Surrogate-model predictions

[surrogate r2SCAN+rVV10] Al (111)/ε-TaN-structured TaN (10−11) interface (remark: this method has passed no lab check, and failed one on pairs that react): W_sep = 2.51 J m⁻²
[surrogate r2SCAN+rVV10] cubic Nb3Pt (110) on top of monoclinic Ta6S (10-1): W_sep = 5.13 J m⁻²
[surrogate r2SCAN+rVV10] P42/mnm RuO2(101) on I4/mmm NbGa3(001): W_sep = 2.53 J m⁻²
[surrogate r2SCAN+rVV10] Cmce CoGe2(110) on P63/mmc PtSn(10-11): W_sep = 2.45 J m⁻²